Estimated by a model fitted to DFT

When a pair made of C at the O position and Re at the Hf position in monoclinic hafnium dioxide in P21/c, #14 is calculated with surrogate HSE06 (remark: shallow levels aren't counted), the transition level above valence band (0/-1) is 3.4 eV.